Sr2OsO5(OH) (P1) was studied in ML-r2SCAN meta-GGA, where its hole mass equals 9.3 m_e.